Estimates from a network trained on simulations for possibly hypothetical materials:

[ML-DFT-HSE06] ZnSi3ON4 in P3_1: optical permittivity ε_opt = 3.7